Nd2Th2O5Te2 (I4/mmm) | ML-r2SCAN shifted to the HSE06 gap+SOC | refractive-index anisotropy at 589 nm: 0.166
Sr3Sb2P2Ir2 (C2/m) | ML-r2SCAN+rVV10 | net magnetization: 0.000 μB per atom
double perovskite Ca2InOsO6 | ML-r2SCAN | energy of zero-point lattice vibrations: 61.5 meV atom⁻¹
Ca7H12Cl2 (P-6) | ML-r2SCAN | frequency of the strongest IR mode: 698 cm-1
Y3Gd5O12 (I212121) | ML-r2SCAN | elastic constant C44: 69.0 GPa
Be2SiTe4 (I-42m) | ML-r2SCAN | ionic contribution to the dielectric constant: 1.40
HfZrNiPd (Amm2) | ML-r2SCAN | spin polarization ratio at the Fermi level: 3 %
Y3Ge7Ga4 (C2/m) | ML-r2SCAN | interconnect figure of merit ρλ: 27.3 ×10⁻¹⁶ Ω m²
YMg9Te3 (C2/m) | ML-r2SCAN | imaginary dielectric function ε_2 (interband only) at 1.5 eV: 25.6
MgCo5Ga4 (P4/mmm) | ML-r2SCAN | elastic constant C11: 224 GPa
Cr3Se3Pt (Cm) | ML-r2SCAN | mean vibrational frequency: 159 cm-1
Ba4ZnCuAs3Pt6 (P-4) | ML-r2SCAN | CIE 1976 lightness: 72.0
Ag2PO3F (C2/c) | ML-r2SCAN | birefringence δ: 0.051
K2Mg2AsP (P4mm), at a temperature of 300 K | ML-r2SCAN+rVV10 | median phonon MFP for thermal transport: 24.0 nm
Ca2BiO2(SbO4) (I4/mcm) | ML-r2SCAN | energy of zero-point lattice vibrations: 57.0 meV atom⁻¹
hexagonal Ti (0001)/trigonal TiS2 (0001) | ML-r2SCAN+rVV10 with HSE06 band edges (remark: this method failed a lab check) | Schottky barrier Φ_p: 0.40 eV